Estimates, from a fitted model

For each compound: ML-estimated fundamental gap [eV]; ML-estimated bulk modulus [GPa]; ML-estimated highest phonon frequency [cm⁻¹]; ML-estimated average atomic volume [Å^3]
In2 Mg1 Te4 = 1.56 26.2 240 34.4
Sn0.53Bi0.47O2 = 2.55 139 720 12.96
Bi1 Mg3 Sb1 = 0.16 42.4 240 26.7
Cu3 In1 Se4 Ti1 = 1.40 51 320 22.0
Cu1 F4 Ni1 = 4.12 92 580 11.14
RbY0.06Gd0.94ZnTe3 (Cmcm) = 2.01 21.7 190 34.3
Cs0.95Rb0.05SrBr3 = 6.33 16.6 170 39.7
ZnSnP1.3As0.7 = 1.31 68 340 23.4